Surrogate-model predictions for real and hypothetical materials (not first-principles results).

orthorhombic CuCoZrS4 (Imma), copper-site vacancy, at the defect's most favorable μ limit by ML-r2SCAN+rVV10 with HSE06 band edges (remark: further charges may be stable) → defect formation energy E^f for a mid-gap Fermi level 0.6 eV